Surrogate-model predictions

| compound | symmetry | case | method | result |
|---|---|---|---|---|
| α-quartz SiO2 | - | interstitial F beside interstitial Cr | ML-HSE06 | binding energy (positive if they attract) (Fermi level at mid-gap) 1.58 eV |
| 4H-SiC | - | complex of substitutional I on the Si sublattice and an O atom occupying a C site | ML-estimated HSE06 | binding energy for all-neutral constituents 3.12 eV |
| La2O3 | P-3m1 | interstitially diffusing Ni with charge +1, hexagonal | ML-predicted HSE06 | hopping barrier for long-range diffusion 0.65 eV |
| monoclinic ZrO2 | - | Ti on the Zr sublattice and Fe at an interstitial site side by side | ML-estimated HSE06 | energy gain upon Ti_Zr(-1) + Fe_i(-1) → Ti_Zr–Fe_i(-2) 0.4 eV |